Estimated by a model fitted to DFT

When LiGa(110) [Fd-3m] on top of LaS(100) [Fm-3m] is calculated with surrogate r²SCAN+rVV10, the ideal work of separation is 1.2 J m-2.
When CoGe₂(110) [Cmce] on top of Ta₄AlC₃(0001) [P6₃/mmc] is calculated with surrogate r²SCAN+rVV10, the ideal work of separation is 4.4 J m-2.
We ran surrogate r²SCAN+rVV10 on YSi₂(10-10) [P6/mmm] on top of KI(100) [Fm-3m] (remark: this method failed a lab check: work of separation) and found that its ideal work of separation is 0.3 J m-2.
When Cu₃VSe₄(100) [P-43m] on top of InF₃(10-14) [R-3c] is calculated with surrogate r²SCAN+rVV10, the ideal work of separation is 0.5 J m-2.